Estimated by a model fitted to DFT

HfO2 [Pca21], La on Hf's site next to W on Hf's site / ML-estimated HSE06 / binding energy (Fermi level at the conduction band's bottom) -0.34 eV
bixbyite In2O3, Hf on In's site next to S on O's site / ML-estimated HSE06 / energy lowering upon pairing, Hf_In(+1) + S_O(+4) → Hf_In–S_O(+5) -1.37 eV